# Machine-learning estimates for possibly hypothetical materials

ML-r2SCAN+rVV10 gives CaIn3Bi2 intermetallic (C2/c) a lowest bare plasma energy over all polarisations of 3.57 eV.
ML-r²SCAN predicts that Hf3Mo3AuSn intermetallic (R3) has a lowest bare plasma energy over all polarisations of 2.44 eV.